# Properties predicted by machine learning for possibly hypothetical materials

* O-terminated diamond(001) with a TiSb2 overlayer: ML-r2SCAN with HSE06 band edges (remark: this method failed a lab check) barrier height Φ_Bp 2.34 eV
* Gd7Mn2IrPd8Rh3 [C2/m]: ML-r²SCAN spin polarization P of the electric current -2 %
* Ba3InAg4 [P4/mmm]: ML-r²SCAN stiffness coefficient c13 22 GPa
* RbBeAs [P6_3/mmc]: ML-r2SCAN and r2SCAN+rVV10 reflectance R (hν < E_g) 0.186
* Hf2NbAg [P4/mmm]: ML-r²SCAN visible transmittance T_vis at a film thickness of 10 nm 26.7 %
* Sc4CuSe2 [P-4m2]: ML-r2SCAN+rVV10 magnetic energy difference ΔE = E_other − E_FM (lowest-energy other order) 0 meV per magnetic atom
* KRhBaF6 [P-1]: ML-r2SCAN shifted to the HSE06 gap refractive index at 589 nm 1.59
* ZrNi6Si6 [Immm]: ML-r²SCAN optical absorption per unit volume of a small spherical particle in water between 400 and 700 nm 12.9 μm²/μm³